Properties predicted by machine learning for possibly hypothetical materials (not calculations)

When amorphous Si0.87B0.13OxNy (N/(N+O) = 0.74) is calculated with ML-r²SCAN with HSE06's shift (remark: a learned potential made the glass; this method failed a lab check), the predicted optical gap E_opt from Tauc extrapolation is 4.67 eV.
We ran ML-r²SCAN with HSE06's shift on amorphous In10S7Sb10Sn73 (remark: a learned potential made the glass; this method failed a lab check) and found that its predicted optical gap E_opt from Tauc extrapolation is 0.27 eV.
When amorphous Ge51Se22Te27 is calculated with ML-r²SCAN with HSE06's shift (remark: a learned potential made the glass; this method failed a lab check), the predicted optical gap E_opt from Tauc extrapolation is 0.49 eV.
We ran ML-r²SCAN with HSE06's shift on amorphous 41.8Al<sub>2</sub>O<sub>3</sub>–31.2TiO<sub>2</sub>–27SiO<sub>2</sub> (mol%) (remark: a learned potential made the glass; this method failed a lab check) and found that its predicted optical gap E_opt from Tauc extrapolation is 4.41 eV.